Ca4 Ga1 Ru1 Zn2 (R-3m, No. 166) / ML-r²SCAN / resistivity × MFP along the best axis 15.0 ×10⁻¹⁶ Ω m²